ML estimates for real and hypothetical materials

Q: What does ML-r2SCAN and r2SCAN+rVV10 give for NaSr3SiS3 in Pban?
A: The ε(0) is 10.7.

Task: estimate the ML-DFT-r2SCAN result for Cu12 Mo4 Ni2 Pd15 Sc15 in P-1.
Answer: ω_p 2.41 eV

Task: estimate the ML-HSE06+D3 result for F8 Lu1 Ta1 in P2_1.
Answer: heat of formation -3.73 eV/atom

Task: estimate the ML-r2SCAN+rVV10 with HSE06 band edges result for Im-3m Mo(110) on Pmn21 Cu2CdSiSe4(010) (remark: this method failed a lab check).
Answer: n-type barrier height 0.60 eV

Task: estimate the ML-DFT-r2SCAN result for amorphous Co64S36 oxide (remark: a learned potential made the glass).
Answer: ε_s 8.7

Q: What does ML-DFT-r2SCAN give for B36 H1 Si9 Ti2 in Cm?
A: The m_e* is 1.02 m₀.

Q: What does an ML model of the study of adsorption in HSE06 (starting from r2SCAN's structures) give for the (111) surface of Pd7 Zn1 in Fm-3m?
A: The CH3 adsorption energy (HSE06) is 0.70 eV.

Task: estimate the ML-r2SCAN+rVV10 result for the AgMg(110)–niobium disilicide (0001) (C40 structure) interface (remark: this method failed a lab check).
Answer: ideal work of separation 2.28 J m-2

Task: estimate the ML-r2SCAN+rVV10 result for Ge2 In1 Li1 P2 Si5 in P31m (temperature: 300).
Answer: isotopically pure average lattice thermal conductivity at 300 K (r2SCAN, BTE) 11.4 W/m-K

Task: estimate the ML-DFT-r2SCAN result for v_Mn^{0} in Hf2 Ir3 Mn1 Pr1 Si2 in I4mm (Mn-rich).
Answer: ΔE_f 1.06 eV

Task: estimate the ML-r2SCAN+rVV10 result for K2S in P-6.
Answer: m_e* 0.37 m₀

Task: estimate the ML-r2SCAN0 result for Cu31O16 in P31m.
Answer: predicted E_gap 1.46 eV

Task: estimate the ML-r2SCAN and r2SCAN+rVV10 result for Ag3 O2 S2 Ta1 in Cmm2.
Answer: ε(0) 7.8

Q: What does ML-DFT-r2SCAN give for CrIrAl2 in Fm-3m?
A: The B_0 is 179 GPa.

Q: What does ML-DFT-r2SCAN give for B1 Ir4 in P6_3/mmc?
A: The shear modulus is 100 GPa.

Q: What does ML-r2SCAN+rVV10 with HSE06 band edges give for Cmc21 Rb2S3(100) on Pm-3m SrZrO3(110)?
A: The hole barrier from Rb2S3 into SrZrO3 is 1.88 eV.